At the ML-r²SCAN level, Au4VPt5 in P4/mmm, tetragonal shows a smallest intraband plasma frequency of 3.53 eV. At the ML-r²SCAN level, YMgAsO in P4/nmm, tetragonal shows a S-wave velocity VS of 2.98 km/s. According to ML-r2SCAN with spin–orbit coupling, Ca2YTaO6 in Pc has a linear-in-k valence-band spin-splitting parameter of 0.0777 eV Å. At the ML-r²SCAN level, SrNiPtSn2 in I-4m2, tetragonal shows a ħω of the lowest plasmon of 12.6 eV.